# Properties predicted by machine learning (not simulated directly)

| crystal | theory | remark | modulus of elasticity in tension [GPa] |
|---|---|---|---|
| amorphous hafnium silicon oxide (Si/(Hf+Si) = 0.06) | ML-r2SCAN+rVV10 | a learned potential made the glass | 147 |